Output of a DFT surrogate for real and hypothetical materials

Calculations on the Sc–Al exchange defect in orthorhombic scandium aluminate (Pna21, #33) (charge: 0) with ML-r2SCAN meta-GGA yield a ΔE for site exchange of a nearby atom pair of 1.3 eV.